The numbers that follow are not calculations or measurements: all are machine-learned estimates of what the specified method would give. Some random noise has been added.

Within the estimated r²SCAN approximation, the interface segregation energy (lowest-energy interface site minus semiconductor bulk site) for N on a host lattice site at the interface of Si (111) with an overlayer of Zr5Si3 (Mn5Si3 type) (remark: an idealized interface) takes the value about -4.3 eV.
For a system consisting of substitutional Be located at the SiGe (100)/V2Ga5 (relaxed from COD 9008112) boundary (remark: an idealized interface), the estimated r²SCAN minimum segregation energy (interface minus semiconductor interior, at the most favourable site) is -0.51 eV.
Turning to a substitutional Se atom in the interfacial region of ScNi2Ga/Si (100) (remark: an idealized interface), the estimated r²SCAN bulk-to-interface transfer energy (dopant energy at the best interface site minus that in the semiconductor) amounts to about -2.05 eV.
The short answer is that the estimated r²SCAN interfacial segregation energy (energy at the preferred interface site, taking the semiconductor interior as zero) for the Sc3Si5/SiGe (100) interface with a single vanadium interstitial (remark: an idealized interface) is -1.9 eV.
Method: estimated r²SCAN; property: dopant segregation energy; structure: substitutional Si on the Ge site located at the Ge (100)/TiAl3 boundary (remark: an idealized interface); value: 0.3 eV.
As for Sb occupying one Si site at the interface between Au3Cu and Si (100) (remark: an idealized interface), the best-site segregation energy with estimated r²SCAN comes out at -1.1 eV.
As for the Na_i defect at the interface of Si (110) with an overlayer of PtGe2 (remark: an idealized interface), the interface segregation energy with estimated r²SCAN comes out at about -2.6 eV.
The table lists the estimated r²SCAN best-site segregation energy for the ScGe/SiGe (110) interface with one Cr atom in an interstitial position (remark: an idealized interface) as -1.07 eV.
What does estimated r²SCAN give for the best-site segregation energy (interface minus semiconductor interior) of As substituting for Ge at the boundary between Ge (100) and a film of a-Al0.8Y0.2O1.5 (remark: an idealized interface; a learned potential made the glass)? -0.1 eV.
When an interface between TaGe2 and Si (110) containing the Be-on-Si substitution (remark: an idealized interface) is treated with estimated r²SCAN, the dopant segregation energy is about -2.1 eV.
For the segregation energy per dopant atom for an interstitial vanadium atom in the interfacial region of Zn/Ge (100) (remark: an idealized interface), the estimated r²SCAN value is -2.2 eV.
